Surrogate-model predictions

When a Sn-for-C substitution complexed with F at an interstitial site in 4H-silicon carbide is calculated with ML-HSE06 hybrid DFT (remark: shallow levels aren't counted), the (+1/+2) charge transition level above the VBM is 0.35 eV. We ran surrogate HSE06 hybrid DFT on an In-for-Y substitution complexed with Co at an interstitial site in cubic yttria (Ia$\bar{3}$) (remark: shallow levels aren't counted) and found that its (0/+1) charge transition level above the VBM is 4.21 eV.